1. LuMoO3 (P6322): ML-r2SCAN+U+rVV10 formation enthalpy -2.90 eV atom⁻¹
2. a-SiNbON (31.3 at.% Si, 6 at.% Nb, 33.3 at.% O and 29.5 at.% N): ML-r2SCAN+rVV10 (remark: a learned potential made the glass) elastic modulus (E) 142 GPa
3. W2B(101) on top of AlF3(11-20): ML-r2SCAN+rVV10 with HSE06 band edges (remark: this method failed a lab check) electron barrier height 2.78 eV
4. (100)-oriented EuLi2O2 surface (I41/amd): ML-DFT (r2SCAN) valence band maximum below the vacuum level 1.53 eV
5. K2Li4Bi4O9 (C2/m), (20-1) surface: ML-DFT (r2SCAN) specific surface energy 0.28 J/m^2
6. a-Si-Ti-Al-O (cation ratio Si:Ti:Al = 76:19:5): ML-DFT (r2SCAN) (remark: a learned potential made the glass) static relative permittivity ε_r 5.11
7. Hf5C2 (C2/c), neutral C vacancy, C-rich: ML-DFT (r2SCAN) formation energy 2.83 eV
8. MgY2V3Se6 (C2/m): ML-DFT (r2SCAN) shear modulus μ 41.7 GPa
9. SnCu2GeS4 (P3221), substitutional Fe impurity at the Cu site: ML-hybrid DFT (HSE06) (remark: further charges may be stable) (0/1+) thermodynamic transition level above the valence band edge 1.12 eV
10. (101)-oriented SrPt2Bi2 surface (P4/nmm): ML-r2SCAN+rVV10 specific surface energy 0.76 J/m^2
11. Th2CdCN3Cl3 (Cmmm): ML-hybrid DFT (HSE06) electronic dielectric constant 4.22
12. (112)-oriented V4ScIn3 surface (I4/mcm): ML-DFT (r2SCAN) specific surface energy 1.45 J/m^2